Estimated by a model fitted to DFT

| formula | theory | remark | work of separation [J/m2] |
|---|---|---|---|
| I4/mcm Mo5Si3(110) on Fm-3m Pt(111) | ML-estimated r²SCAN+rVV10 | - | 5.09 |
| hexagonal La(0001)/MgBr2(0001) | ML-estimated r²SCAN+rVV10 | this method failed a lab check: work of separation | 0.37 |
| HfTe2(0001)/BaSi2O5(100) | ML-estimated r²SCAN+rVV10 | this method failed a lab check: work of separation | 0.24 |
| Ag2MoO4(110)/cubic BN(110) | ML-estimated r²SCAN+rVV10 | - | 1.05 |
| TiIr3(110)/TaN(10-11) (P-62m) | ML-estimated r²SCAN+rVV10 | - | 4 |
| Rh(111)/Al(100) | ML-estimated r²SCAN+rVV10 | - | 5.12 |
| PaAs2(001)/Co2AlSi2(01-11) | ML-estimated r²SCAN+rVV10 | - | 1.9 |
| CuInS2(101)/tetragonal GeO2(110) | ML-estimated r²SCAN+rVV10 | - | 1 |
| CaTe(100)/NiO(100) | ML-estimated r²SCAN+rVV10 | - | 0.66 |
| Mo5Si3(110)/Ga2AsP(112) [zincblende (110)] | ML-estimated r²SCAN+rVV10 | this method failed a lab check: work of separation | 2.31 |
| CoPt(101)/LaRh(111) | ML-estimated r²SCAN+rVV10 | - | 3.12 |
| P63/mmc Re(0001) on R-3m KNdS2(0001) | ML-estimated r²SCAN+rVV10 | this method failed a lab check: work of separation | 0.5 |
| HgF2(111)/Er2O2Se(0001) | ML-estimated r²SCAN+rVV10 | - | 1.76 |
| Al(111) coating on SrMoO4(001) | ML-estimated r²SCAN+rVV10 | this method failed a lab check: a work of adhesion's change between two substrates | 0.73 |
| Pm-3m FeCo(110) on Cmcm ZrGe2(021) | ML-estimated r²SCAN+rVV10 | - | 2.94 |
| P4/mmm CoPt(001) on Pm-3m Ca3PN(100) | ML-estimated r²SCAN+rVV10 | this method failed a lab check: work of separation | 2.27 |
| ilmenite-type CaSnO3(01-12)/SrP(10-10) | ML-estimated r²SCAN+rVV10 | - | 1.32 |
| Fe2O3(0001)/Ba2TiSi2O8(100) | ML-estimated r²SCAN+rVV10 | - | 1.31 |
| P63/mmc V2AlC(10-10) on Pm-3n V3Si(111) | ML-estimated r²SCAN+rVV10 | - | 3.06 |
| YMg(111)/TmIn3(110) | ML-estimated r²SCAN+rVV10 | - | 2.34 |
| Nb3S4(10-10)/CdTe(110) | ML-estimated r²SCAN+rVV10 | this method failed a lab check: work of separation | 1.02 |
| Cr3Si(100)/Mn2Au(001) | ML-estimated r²SCAN+rVV10 | - | 4.53 |
| Pb(001) coating on PbF2(110) | ML-estimated r²SCAN+rVV10 | this method failed a lab check: a work of adhesion's change between two substrates | 0.33 |
| NdCd(110)/NdPt2(100) | ML-estimated r²SCAN+rVV10 | - | 2.68 |
| Fm-3m LaTe(100) on Im-3m K(100) | ML-estimated r²SCAN+rVV10 | - | 0.31 |
| RuAs2(101)/NaF(100) | ML-estimated r²SCAN+rVV10 | - | 0.42 |
| Pa-3 PdSb2(110) on Fm-3m Ir(111) | ML-estimated r²SCAN+rVV10 | - | 2.83 |
| Au(111)/Cu(110) | ML-estimated r²SCAN+rVV10 | - | 2.94 |
| CoB(001)/YNi2(111) | ML-estimated r²SCAN+rVV10 | - | 3.93 |
| R-3c GaF3(10-14) on Fm-3m Cs2PtCl6(100) | ML-estimated r²SCAN+rVV10 | - | 0.33 |
| PrCd(111)/KMgF3(100) | ML-estimated r²SCAN+rVV10 | this method failed a lab check: work of separation | 0.72 |
| F-43m ZnTe(100) on Pm-3m RbCaF3(100) | ML-estimated r²SCAN+rVV10 | - | 0.58 |